Estimated by a model fitted to DFT

sinoite (disilicon dinitride oxide), tellurium–manganese defect pair (Te_N–Mn_i) by ML-estimated HSE06 (remark: shallow levels aren't counted) => (+2/+3) CTL below the CBM 5.46 eV
MgO in Fm-3m, B on Mg's site next to I on O's site by ML-predicted HSE06 (remark: shallow levels aren't counted) => (+1/+2) CTL below the CBM 1.36 eV
anatase (titanium dioxide), indium–vacancy defect pair (InTi–VO) by ML-HSE06 (remark: shallow levels aren't counted) => (+1/+2) CTL below the CBM 3.02 eV
hexagonal La2O3 in P-3m1, W on La's site next to Zn on La's site by estimated HSE06 (remark: shallow levels aren't counted) => (+3/+4) CTL below the CBM 4.88 eV